Estimated by a model fitted to DFT

formula & method & remark & work of separation [J/m2] \\
\hline
Ni$_3$Sn$_4$ (001)/SrPd$_2$ (100) junction & surrogate r2SCAN+rVV10 & - & 2.46 \\
SnF$_4$ (001)/MgSe$_2$ (100) junction & surrogate r2SCAN+rVV10 & - & 0.26 \\
Nb (100)/Cu$_2$CdGeSe$_4$ (103) junction & surrogate r2SCAN+rVV10 & this method failed a lab check: work of separation & 3.53 \\
Be (0001) in contact with SnO$_2$ (101) & surrogate r2SCAN+rVV10 & this method failed a lab check: a work of adhesion's change between two substrates & 2.84 \\
Mo$_2$C (101)/TaB$_2$ (0001) junction & surrogate r2SCAN+rVV10 & - & 4.82 \\
Pmmn TaNi3(010) on P4/mmm CuAu(001) & surrogate r2SCAN+rVV10 & - & 4.27 \\
RbHoS$_2$ (0001)/LaOCl (001) junction & surrogate r2SCAN+rVV10 & - & 0.19 \\
P42/mnm MgH2(100) on F-43m SiC(110) & surrogate r2SCAN+rVV10 & - & 3.48 \\